{"formula": "indium sulfide (In2S3)", "sg": "P61", "case": "migration of the S interstitial, path: the easiest", "xc": "ML-HSE06 on a learned potential's paths", "migration barrier [eV]": 0.60}
{"formula": "Ca4Ga2MnRh2", "sg": "Pm", "case": "Mn vacancy diffusion, path: the easiest", "xc": "ML-r2SCAN on a learned potential's paths", "migration barrier [eV]": 1.07}